Estimates from a network trained on simulations for possibly hypothetical materials.

## Cl1 Cu1 Hg1 P1 in Fd-3m, #227
ML-r²SCAN+rVV10 results
permittivity at 633 nm (ε1): 4.1